Rough figures, taken from calculations and perturbed at random

## wurtzite AlN, complex of carbon on the nitrogen site and substitutional silicon on the aluminum sublattice
approximate HSE06 results
charge-neutral pair binding energy: 5.38 eV

## ferroelectric orthorhombic HfO2, F_O substitutional defect adjacent to a vacant Hf site
approximate HSE06 results
remark: F_O–v_Hf(-5) may not be converged; F_O–v_Hf can rearrange into a lower defect; v_Hf(-4) may not be converged; v_Hf can rearrange into a lower defect
binding energy (positive if they attract) (F_O(-1) + v_Hf(-4) → F_O–v_Hf(-5)): 0.79 eV